Machine-learning estimates, not calculations

## BN (boron nitride) in F4̄3m, K atom occupying a B lattice site next to a F interstitial
ML-predicted DFT-HSE06 results
Eb (positive = bound) for neutral pair from neutral constituents: 2.69 eV

## zinc-blende GaSb in F-43m, Sn on Ga's site next to interstitial C
ML-DFT-HSE06 results
Eb (positive = bound) for neutral pair from neutral constituents: 0.34 eV

## alpha-alumina, Ge atom occupying an Al lattice site next to a vanadium interstitial
ML-predicted DFT-HSE06 results
Eb (positive = bound) for Ge_{Al}⁺¹ + vanadiumᵢ⁺³ → (Ge_{Al}–vanadiumᵢ)⁺⁴: -1.28 eV

## wurtzite zinc oxide in P6₃mc, Li atom occupying a Zn lattice site next to a Ni atom occupying a Zn lattice site
estimated DFT-HSE06 results
Eb (positive = bound) for Li_{Zn}⁻¹ + Ni_{Zn}⁰ → (Li_{Zn}–Ni_{Zn})⁻¹: 0.05 eV

## rutile tin dioxide, Ca atom occupying a Sn lattice site next to a Fe atom occupying a Sn lattice site
ML-estimated DFT-HSE06 results
Eb (positive = bound) for Ca_{Sn}⁻² + Fe_{Sn}⁰ → (Ca_{Sn}–Fe_{Sn})⁻²: 0.23 eV

## HfZrO4 in Pc, Mg on Zr's site next to Zn on Zr's site, an ordered alloy
surrogate DFT-HSE06 results
Eb (positive = bound) for neutral pair from neutral constituents: 1.42 eV

## 4H-silicon carbide, In atom occupying a Si lattice site next to a Te atom occupying a C lattice site
estimated DFT-HSE06 results
Eb (positive = bound) for In_{Si}⁻¹ + Te_{C}⁺² → (In_{Si}–Te_{C})⁺¹: 1.08 eV

## monoclinic hafnium oxide in P2₁/c, P atom occupying a Hf lattice site next to a Li interstitial
ML-predicted DFT-HSE06 results
Eb (positive = bound) for P_{Hf}⁻³ + Liᵢ⁺¹ → (P_{Hf}–Liᵢ)⁻²: 1.93 eV

## monoclinic gallium oxide, Be interstitial next to a Ga interstitial
ML-estimated DFT-HSE06 results
Eb (positive = bound) for neutral pair from neutral constituents: 0.72 eV

## zircon-type ZrSiO₄, Ga atom occupying a Si lattice site next to a Ta atom occupying a Si lattice site
ML-DFT-HSE06 results
Eb (positive = bound) for Ga_{Si}⁰ + Ta_{Si}⁺¹ → (Ga_{Si}–Ta_{Si})⁺¹: 0.15 eV

## silicon-I, substitutional Zn next to a Be interstitial
ML-predicted DFT-HSE06 results
Eb (positive = bound) for p-type limit, EF = Ev: 1.35 eV

## C-type scandium oxide, Mg atom occupying a Sc lattice site next to a Zn atom occupying a Sc lattice site
ML-predicted DFT-HSE06 results
Eb (positive = bound) for Mg_{Sc}⁻¹ + Zn_{Sc}⁻¹ → (Mg_{Sc}–Zn_{Sc})⁻²: -0.14 eV

## wurtzite gallium nitride in P6₃mc, vacant Ga site next to a Cr interstitial
ML-estimated DFT-HSE06 results
Eb (positive = bound) for Va_{Ga}⁻¹ + Crᵢ⁺² → (Va_{Ga}–Crᵢ)⁺¹: 4.74 eV

## bixbyite yttrium oxide, Ba atom occupying an Y lattice site next to a vacant O site
estimated DFT-HSE06 results
Eb (positive = bound) for Ba_{Y}⁻¹ + Va_{O}⁺¹ → (Ba_{Y}–Va_{O})⁰: 0.71 eV

## zinc blende SiGe in F4̄3m, Fe atom occupying a Si lattice site next to a Ga atom occupying a Si lattice site, alloy in an ordered configuration
ML-predicted DFT-HSE06 results
Eb (positive = bound) for neutral pair from neutral constituents: 0.35 eV

## quartz (silica) in P3₂21, P atom occupying an O lattice site next to a Zr atom occupying a Si lattice site
ML-estimated DFT-HSE06 results
Eb (positive = bound) for P_{O}⁺³ + Zr_{Si}⁰ + h⁺ → (P_{O}–Zr_{Si})⁺⁴: 3.37 eV